Q: What does ML-r2SCAN+rVV10 give for the P-62m Pd2Si (11-21)/R-3m NaLaO2 (10-14) interface (remark: this method failed a lab check)?
A: The interface separation energy is 1.1 J/m^2.